ML estimates for possibly hypothetical materials (not simulated directly)

- YAl₇N₈ [No. 8], Sb at the Y position, in the growth that favours it most: ML-r2SCAN with HSE06 band edges (remark: further charges may be stable) defect formation energy at mid-gap 0.73 eV